Machine-learning estimates, not calculations

MAX-phase Zr2InN (0001)/cubic YPd3 (111) stack by estimated r2SCAN+rVV10 -> work of separation per unit area 3.72 J/m^2
I4/m Nb4N5(100) on Fm-3m Rb2O(111) by estimated r2SCAN+rVV10 (remark: this method failed a lab check: work of separation) -> work of separation per unit area 0.62 J/m^2
hexagonal Pt2B (10-10)/rhombohedral perovskite CsGeI3 (11-20) stack by estimated r2SCAN+rVV10 (remark: this method failed a lab check: work of separation) -> work of separation per unit area 0.51 J/m^2
Ce (001)/MoB2 (10−14) by estimated r2SCAN+rVV10 (remark: this method has passed no lab check, and failed one on pairs that react) -> interface separation energy 3.44 J/m^2